Surrogate-model predictions for possibly hypothetical materials (not first-principles results)

Formula, Space group, Method, ρ × λ (worst axis) [×10⁻¹⁶ Ω m²]
La2ScGa3Cu12Ni9Pd4, "P3m1, No. 156", ML-r2SCAN meta-GGA, 30
Ba5Zn5Ga4Au2, "Pm, No. 6", ML-r2SCAN meta-GGA, 62
PrAg8Al4, "I4/mmm, No. 139", ML-r2SCAN meta-GGA, 18
Cu3TeSe4, "Fmmm, No. 69", ML-r²SCAN+rVV10, 33
Ag4Si, Fdd2, ML-r2SCAN meta-GGA, 45
Sc6Al9FeIr7Pt3, "R-3m, No. 166", ML-r2SCAN meta-GGA, 35
Hf2CoGa3, Cm, ML-r2SCAN meta-GGA, 34
TaCuAl2, "P4/mmm, No. 123", ML-r2SCAN meta-GGA, 17
La2Sn8As2Se17, P-6m2, ML-r2SCAN meta-GGA, 266
Y5RhPd2, "Pbam, No. 55", ML-r2SCAN meta-GGA, 33
TiVSiC, "P63mc, No. 186", ML-r2SCAN meta-GGA, 19
ordered Hf0.5Ti0.5Pt3, "P4mm, No. 99", ML-r2SCAN meta-GGA, 73
Ba2Au2Zn, "P-1, No. 2", ML-r2SCAN meta-GGA, 38
LaCa4Ga2Au, R-3m, ML-r2SCAN meta-GGA, 32
Co4Au4Ga, I4/mmm, ML-r2SCAN meta-GGA, 15
La2Ga4CuSn3, "P-4m2, No. 115", ML-r2SCAN meta-GGA, 67